Estimates from a network trained on simulations for materials that may not exist (not calculations).

| Formula | Method | Remark | Ideal work of separation [J/m²] |
|---|---|---|---|
| rhombohedral ZnTiO3 (0001) on trigonal SiO2 (01-11) | ML-r2SCAN+rVV10 | this method failed a lab check | 1.6 |
| P42/mnm IrO2(110) on F-43m InP(111)B | ML-r2SCAN+rVV10 | this method failed a lab check | 2.2 |